{"formula": "SnTbCu2P2", "sg": "P-3m1", "xc": "ML-DFT-r2SCAN", "bulk resistivity at room temperature [μΩ cm]": 25.2}
{"formula": "BaSrInSi3Pt4", "sg": "P42/mnm", "xc": "ML-DFT-r2SCAN", "ΔEf [eV/atom]": -0.90}
{"formula": "Mg3Al", "sg": "I4/mmm", "xc": "ML-DFT-PBEsol", "predicted energy band gap [eV]": 0.00}
{"formula": "KLuCu3Ni3(P2O7)4", "sg": "P2", "xc": "ML-r²SCAN+U+rVV10", "predicted energy band gap [eV]": 1.87}